crystal	symmetry	case	theory	remark	result
InCrO4Cl	C2/m, No. 12	v_In	ML-HSE	further charges may be stable	E(0/+) - E_VBM 1.21 eV
3C-Ag(111)/tetragonal CuGaTe2(103)	-	-	ML-r²SCAN+rVV10 with HSE06 band edges	this method failed a lab check	n-SBH 0.82 eV